Crystal & Functional & Remark & n-type Schottky barrier height [eV] \\
\hline
diamond(110) covered by Sc$_5$Si$_3$ & ML-r2SCAN with HSE06 band edges & this method failed a lab check & 4.27 \\
TaB on Si(110), with segregated As & ML-r2SCAN with HSE06 band edges & this method failed a lab check & 0.35 \\
diamond(100) covered by Zr$_3$Cu$_4$Si$_2$ & ML-r2SCAN with HSE06 band edges & this method failed a lab check & 3.91 \\
Ge(110) covered by Ta$_2$Ni & ML-r2SCAN with HSE06 band edges & this method failed a lab check & 0.56 \\
CdZnTe$_2$(001) covered by ScSe & ML-r2SCAN with HSE06 band edges & this method failed a lab check & 0.61 \\
ZrW2 on β-Ga2O3(100) & ML-r2SCAN with HSE06 band edges & this method failed a lab check & 0.23 \\
6H-SiC(000$\bar{1}$) covered by RhPb & ML-r2SCAN with HSE06 band edges & this method failed a lab check & 1.13 \\
diamond(110) covered by ScAs & ML-r2SCAN with HSE06 band edges & this method failed a lab check & 4.17 \\
AlAs(110) covered by PtSn$_2$ & ML-r2SCAN with HSE06 band edges & this method failed a lab check & 1.01 \\
Nb5Si3 on 6H-SiC(000-1) & ML-r2SCAN with HSE06 band edges & this method failed a lab check & 1.21 \\
Ge(111) covered by TiRu & ML-r2SCAN with HSE06 band edges & this method failed a lab check & 0.50 \\
AlGaSb$_2$(001) covered by ScRh & ML-r2SCAN with HSE06 band edges & this method failed a lab check & 0.39 \\